ML estimates

monolayer PdSe2 in contact with Nb(110) | ML-r2SCAN+rVV10 | unrelaxed work of separation W_sep 5.27 J/m^2
monolayer WSi2N4 in contact with Ag(110) | ML-r2SCAN+rVV10 | unrelaxed work of separation W_sep 0.43 J/m^2
monolayer PtSe2 in contact with CuZn(110) | ML-r2SCAN+rVV10 | unrelaxed work of separation W_sep 0.92 J/m^2
monolayer ZrS3 in contact with graphite | ML-r2SCAN+rVV10 | unrelaxed work of separation W_sep 0.32 J/m^2
monolayer ZrNCl in contact with AuIn2(111) | ML-r2SCAN+rVV10 | unrelaxed work of separation W_sep 0.29 J/m^2
monolayer SnS in contact with IrO2(110) | ML-r2SCAN+rVV10 | unrelaxed work of separation W_sep 2.58 J/m^2
monolayer GaS in contact with Zr(0001) | ML-r2SCAN+rVV10 | unrelaxed work of separation W_sep 5.73 J/m^2
monolayer Bi2Te3 on ZrSiTe | ML-r2SCAN+rVV10 | unrelaxed work of separation W_sep 0.27 J/m^2
monolayer GaSe in contact with Ru(10-11) | ML-r2SCAN+rVV10 | unrelaxed work of separation W_sep 1.23 J/m^2
monolayer phosphorene in contact with CoSi2(111) | ML-r2SCAN+rVV10 | unrelaxed work of separation W_sep 1.28 J/m^2
monolayer Sb2Te3 in contact with TaC(100) | ML-r2SCAN+rVV10 | unrelaxed work of separation W_sep 0.75 J/m^2
monolayer MoSSe (Se side down) on Td-WTe2 | ML-r2SCAN+rVV10 | unrelaxed work of separation W_sep 0.26 J/m^2
monolayer InSe on Bi(01-12) | ML-r2SCAN+rVV10 | unrelaxed work of separation W_sep 0.29 J/m^2
monolayer SnO on Pt(110) | ML-r2SCAN+rVV10 | unrelaxed work of separation W_sep 2.98 J/m^2
monolayer phosphorene in contact with Mo(111) | ML-r2SCAN+rVV10 | unrelaxed work of separation W_sep 5.60 J/m^2
monolayer SnO in contact with 1T-TaS2 | ML-r2SCAN+rVV10 | unrelaxed work of separation W_sep 0.24 J/m^2
monolayer BiOI in contact with VN(100) | ML-r2SCAN+rVV10 | unrelaxed work of separation W_sep 0.39 J/m^2
monolayer SnS in contact with Tl(10-10) | ML-r2SCAN+rVV10 | unrelaxed work of separation W_sep 0.45 J/m^2
monolayer h-BN in contact with Ru(10-11) | ML-r2SCAN+rVV10 | unrelaxed work of separation W_sep 0.66 J/m^2
monolayer ZrS3 in contact with Ta(110) | ML-r2SCAN+rVV10 | unrelaxed work of separation W_sep 5.96 J/m^2
monolayer BiOBr in contact with NbC(100) | ML-r2SCAN+rVV10 | unrelaxed work of separation W_sep 0.45 J/m^2
monolayer SnS2 on WSi2(110) | ML-r2SCAN+rVV10 | unrelaxed work of separation W_sep 3.17 J/m^2
monolayer MoSe2 on TaSe2 | ML-r2SCAN+rVV10 | unrelaxed work of separation W_sep 0.32 J/m^2
monolayer PtS2 in contact with IrTe2 | ML-r2SCAN+rVV10 | unrelaxed work of separation W_sep 0.33 J/m^2
monolayer arsenene in contact with Ru(10-11) | ML-r2SCAN+rVV10 | unrelaxed work of separation W_sep 2.89 J/m^2
monolayer SnSe in contact with VSe2 | ML-r2SCAN+rVV10 | unrelaxed work of separation W_sep 0.40 J/m^2
monolayer MoS2 in contact with PtTe2 | ML-r2SCAN+rVV10 | unrelaxed work of separation W_sep 0.28 J/m^2
monolayer InSe in contact with Rh(110) | ML-r2SCAN+rVV10 | unrelaxed work of separation W_sep 1.97 J/m^2
monolayer BiOCl in contact with Y(10-10) | ML-r2SCAN+rVV10 | unrelaxed work of separation W_sep 5.31 J/m^2
monolayer SnS2 on Ru(0001) | ML-r2SCAN+rVV10 | unrelaxed work of separation W_sep 6.29 J/m^2
monolayer SnSe2 on TaSe2 | ML-r2SCAN+rVV10 | unrelaxed work of separation W_sep 0.24 J/m^2
monolayer PtTe2 on PtTe | ML-r2SCAN+rVV10 | unrelaxed work of separation W_sep 0.45 J/m^2